monoclinic Au2SbAsTe2 (P2_1/c)
functional: ML-r²SCAN+rVV10 shifted to the HSE06 gap
long-wavelength refractive-index anisotropy: 0.9

orthorhombic Mn3OsNbN5 (Pnma)
functional: ML-r²SCAN+rVV10
ferromagnetic stabilization energy relative to the lowest competing magnetic order: -179 meV per magnetic atom